Estimates for ideal, clean interfaces

Calculations on Y(0001) on C-ended WC(0001) (tungsten carbide structure) with surrogate r2SCAN+rVV10 (remark: this method has passed no lab check, and failed one on pairs that react) yield a work of separation of 6.24 J/m2.
Calculations on MoC(10-10) on top of Ru(10-10) with surrogate r2SCAN+rVV10 yield a work of separation of 5.59 J/m2.
With surrogate r2SCAN+rVV10, we obtain for R-3m Bi2Te2Se(0001) on Pnma BaCu2Se2(101) a work of separation of 0.37 J/m2.
With surrogate r2SCAN+rVV10, we obtain for SrZn₂As₂(10-11) on top of In₄Se₃(100) a work of separation of 0.76 J/m2.
With surrogate r2SCAN+rVV10, we obtain for the Tl(0001)/TiSi₂(010) (C49 structure) interface (remark: this method has passed no lab check, and failed one on pairs that react) a work of separation of 1.32 J/m2.
With surrogate r2SCAN+rVV10, we obtain for Nb₃B₂(111) on top of Nb₂Se(001) a work of separation of 2.92 J/m2.
Calculations on TiRu(110) on top of HoRh(111) with surrogate r2SCAN+rVV10 yield a work of separation of 3.66 J/m2.
Calculations on InTe(110) on top of LaYO₃(001) with surrogate r2SCAN+rVV10 (remark: this method failed a lab check: work of separation) yield a work of separation of 1.19 J/m2.
Calculations on Bi₄Se₃(0001) on top of RbLaSe₂(11-20) with surrogate r2SCAN+rVV10 (remark: this method failed a lab check: work of separation) yield a work of separation of 0.37 J/m2.
With surrogate r2SCAN+rVV10, we obtain for I4/mmm BaO2(001) on Im-3 IrAs3(110) a work of separation of 0.87 J/m2.
Calculations on the Ni(001)/Ru-terminated RuSi(111) (caesium chloride structure) interface with surrogate r2SCAN+rVV10 (remark: this method has passed no lab check, and failed one on pairs that react) yield a work of separation of 3.92 J/m2.
With surrogate r2SCAN+rVV10, we obtain for P4/nmm ZrS(001) on I41/a BaMoO4(101) (remark: this method failed a lab check: work of separation) a work of separation of 0.6 J/m2.
With surrogate r2SCAN+rVV10, we obtain for Cu₆Sn₅(110) on top of Zr(0001) a work of separation of 3 J/m2.
Calculations on Fe₂B(211) on top of NiAl(110) with surrogate r2SCAN+rVV10 yield a work of separation of 3.63 J/m2.
With surrogate r2SCAN+rVV10, we obtain for Ir(111) on top of ZrMo₂(111) a work of separation of 6.24 J/m2.
With surrogate r2SCAN+rVV10, we obtain for Au(001) on YOF(0001) (rhombohedral oxyfluoride structure) (remark: this method failed a lab check: a work of adhesion's change between two substrates) a work of separation of 0.47 J/m2.
With surrogate r2SCAN+rVV10, we obtain for Zr₅Si₃(0001) on top of Pd(111) a work of separation of 4.57 J/m2.
With surrogate r2SCAN+rVV10, we obtain for TaTe₂(20-1) on top of Sr(0001) a work of separation of 1.56 J/m2.
Calculations on HfGeO₄(001) on top of InSb(100) with surrogate r2SCAN+rVV10 yield a work of separation of 0.38 J/m2.
Calculations on ZrMo₂(100) on top of ScB₂(11-20) with surrogate r2SCAN+rVV10 yield a work of separation of 4.99 J/m2.
Calculations on WN(0001) on top of Ta₂C(01-11) with surrogate r2SCAN+rVV10 yield a work of separation of 5.48 J/m2.
Calculations on Ti(10-10) on top of PdS(001) with surrogate r2SCAN+rVV10 (remark: this method failed a lab check: work of separation) yield a work of separation of 4.65 J/m2.
Calculations on Be(10-11) on top of NiMnSb(110) with surrogate r2SCAN+rVV10 yield a work of separation of 2.64 J/m2.
With surrogate r2SCAN+rVV10, we obtain for β-Co(110) on top of PtGe₂(010) a work of separation of 3.04 J/m2.